According to ML-r²SCAN+rVV10, Ga3H26S18N2Cl11 in P-1 has a distance to the next conduction band of 0.06 eV.
At the ML-r2SCAN level, Ca3B2O7 in Imm2 shows a distance to the next conduction band of 0.59 eV.
According to ML-r2SCAN, orthorhombic Bi6Cr2O15 in #37 has a distance to the next conduction band of 0.00 eV.
According to ML-r²SCAN+rVV10, TaOF3 in P-421m has a distance to the next conduction band of 0.05 eV.